Estimates, from a fitted model

Columns: ML-estimated forbidden gap [eV]; ML-estimated thermal conductivity κ [W/(cm K)]
La<sub>2</sub>Co<sub>2</sub>S<sub>2</sub>O<sub>3</sub>: 1.49, 0.0260
Sr3Er2O5Cl2: 5.38, 0.0225
Mn<sub>2</sub>SiO<sub>3.96</sub>Se<sub>0.04</sub>: 5.06, 0.0296
Sb<sub>0.2</sub>Bi<sub>0.8</sub>SeBr (No. 62): 1.57, 0.0061
Ba<sub>3</sub>CaAs<sub>2</sub>O<sub>9</sub>: 5.14, 0.0215
AgGa<sub>0.98</sub>Al<sub>0.02</sub>O<sub>2</sub> (No. 166): 2.59, 0.063
EuHgGe<sub>0.5</sub>Si<sub>0.5</sub>Se<sub>4</sub>: 1.99, 0.0069
Ce<sub>3</sub>CsCdSe<sub>3</sub>N<sub>3</sub>: 1.66, 0.0227
AlAgSnS4: 2.32, 0.0082
Ir<sub>0.58</sub>Rh<sub>0.36</sub>Te<sub>0.1</sub>Se<sub>1.9</sub> (No. 205): 0.63, 0.0275
Si<sub>0.99</sub>AgBi<sub>0.01</sub>Se<sub>2</sub>: 2.10, 0.0062
YPSe<sub>2</sub>O<sub>8</sub>: 5.35, 0.0192
Ag<sub>2</sub>Ba<sub>6</sub>Mo<sub>3</sub>O<sub>15</sub>: 2.73, 0.0133
Mg<sub>3</sub>Mo<sub>2</sub>WO<sub>10</sub>: 1.83, 0.0392
Zn<sub>0.49</sub>Fe<sub>0.51</sub>Se: 1.61, 0.0418
Ba2NiN2: 1.05, 0.0219
H1.9Cl0.1: 11.83, 0.0294
ZnTeO4: 3.30, 0.107
CaLi3Mn0.92Ti0.08N3: 1.26, 0.0441
Cs2SnBr2.87Cl3.13: 3.57, 0.0058
KN<sub>5</sub>PbO<sub>9</sub>: 3.10, 0.0109
As0.02Sb1.98SeS2: 1.38, 0.0097
BaY<sub>2</sub>Ti<sub>3</sub>O<sub>10</sub>: 3.32, 0.0159
VNiBi<sub>2</sub>O<sub>6</sub>: 1.88, 0.0154
Er<sub>4</sub>Te<sub>3</sub>S<sub>4</sub>: 1.48, 0.0203
GeOCl<sub>0.9</sub>Br<sub>0.1</sub>: 4.17, 0.0180
SrSi<sub>1.92</sub>Ru<sub>0.08</sub>: 0.63, 0.0382
LaGdFe<sub>2</sub>O<sub>6</sub> (No. 62): 2.09, 0.0385
Ga<sub>2</sub>Ag<sub>2</sub>SnS<sub>6</sub>: 2.32, 0.0077
CuSnRh<sub>2</sub>Pb<sub>2</sub>S<sub>8</sub>: 0.72, 0.0117
KI<sub>0.8</sub>O<sub>0.2</sub>: 3.40, 0.0088
ScAlZnTe<sub>4</sub>: 1.17, 0.0124